Calculated results with some random noise added

approximate HSE06 run on monoclinic HfO2 (space group P21/c), nearest-neighbor pair of Sn at a Hf site and Mg on the Hf site finished: binding energy of the complex formed via Mg_Hf(-2) + Sn_Hf(-2) → Mg_Hf–Sn_Hf(-4) = -0.73 eV
approximate HSE06 run on wurtzite GaN, Be on Ga's site next to a vacancy of Ga (remark: Be_Ga–v_Ga(-4) may not be converged; Be_Ga–v_Ga can rearrange into a lower defect) finished: complex binding energy with E_F at the conduction band's bottom = -1.31 eV
approximate HSE06 run on 2H-AlN, substitutional Be on the Al site immediately neighbouring the Be_Al substitutional defect (remark: the host may rearrange around Be_Al–Be_Al(+1)) finished: binding energy (attraction positive) for Be_Al(0) + Be_Al(0) + h⁺ → Be_Al–Be_Al(+1) = 1.16 eV
approximate HSE06 run on α-quartz SiO2 (space group P3221), 1NN complex of C on the Si sublattice with the Cu interstitial (remark: C_Si–Cu_i can rearrange into a lower defect) finished: binding energy, neutral complex from neutral partners = 1.82 eV
approximate HSE06 run on hexagonal La2O3, Sr occupying one La site with the O monovacancy as its nearest neighbour finished: energy released by the reaction Sr_La(-1) + v_O(+1) → Sr_La–v_O(0) = 0.29 eV
approximate HSE06 run on silicon, complex of Ge replacing a Si atom and N on the Si site finished: binding energy for Ge_Si(0) + N_Si(0) → Ge_Si–N_Si(0) = 0.48 eV
approximate HSE06 run on 4H-SiC, Sc_Si substitutional defect as a nearest neighbour of an empty C lattice site finished: charge-conserving binding energy for Sc_Si(-1) + v_C(-1) → Sc_Si–v_C(-2) = 2.23 eV
approximate HSE06 run on germanium, C atom occupying a Ge site beside substitutional C on the Ge sublattice finished: binding energy (positive if they attract) (C_Ge(0) + C_Ge(0) + 3 e⁻ → C_Ge–C_Ge(-3)) = -0.98 eV